Estimates, from a fitted model

Columns: ML-estimated formation enthalpy [eV atom⁻¹]; ML-estimated heat conductivity [W/(m K)]
Hg3SbTe2Br5, -0.51 0.312
CeZn₄, -0.33 17.9
Re₃O₇Cl₇, -1.2 1.63
Ni₃Se₅ (Pnma), -0.32 6.3
BSbMo, -0.20 27.6
LiS₃Cl, -0.64 1.49
SbAg (Pm-3m), 0.03 28.2
HfBr, -1.2 3.07